Estimates, from a fitted model

For each compound: ML-estimated volume per atom V₀ [Å³ per atom]; ML-estimated thermal conductivity [W/m·K]; ML-estimated formation energy [eV/atom]
IrB6: 7.87 23.5 -0.12
Cu2EuO11Ru4: 10.51 4.78 -1.39
NaInFeV2HO9: 12.23 2.57 -2.05
Cs2RbGaCl6: 32.4 0.51 -2.03
CaCoPHO5: 10.63 2.61 -2.36
BaCu2SiS4: 20.9 0.86 -1.12
Ce3SiBr3: 30.7 0.74 -1.66
MgPdO3: 10.26 10.4 -1.55
HfCu2: 14.97 23.7 -0.18
Na2CoF6: 12.61 2.17 -2.36
Rb2LiNd0.97Y0.03B2O6: 14.31 1.31 -2.78
MgIrF6: 12.69 2.98 -2.44
B6PAuH11Br2Cl3: 14.48 1.33 -0.38
Ba2V7Zn2Ga2Sn2O22: 11.61 2.36 -2.46
Ba2Ga3C6O18: 11.69 2.19 -2.06
Cs2Na3InO4: 18.61 1.33 -1.64
CeCuSb: 24.2 2.48 -0.81
Yb2Zn2O5: 12.39 4.86 -2.85
NaSe3O6F: 14.88 1.14 -1.25
Nd2B5Br21: 31.0 0.76 -1.10
Ti3W: 16.79 13.2 -0.01
HfMg: 22.3 28.8 -0.01
CaTb2Ge3O10: 13.34 2.14 -2.83
Er2B5F21: 13.30 2.94 -3.49